Machine-learning estimates, not calculations

Formula  Functional  Remark  Result
Ta₅N₆(0001) grown on TiW(110) [bcc (110)]  ML-predicted r²SCAN+rVV10  -  work of interfacial separation 2.8 J m⁻²
Fe(110) in contact with Ta₂C(01−11)  ML-predicted r²SCAN+rVV10  this method has passed no lab check, and failed one on pairs that react  work of separation (WoS) 4.3 J m⁻²
NdB₆(111) grown on RuP₂(001)  ML-predicted r²SCAN+rVV10  this method failed a lab check: work of separation  work of interfacial separation 2.2 J m⁻²
TiSi₂(111) [Fddd] grown on Ni₃Si(110)  ML-predicted r²SCAN+rVV10  -  work of interfacial separation 4.5 J m⁻²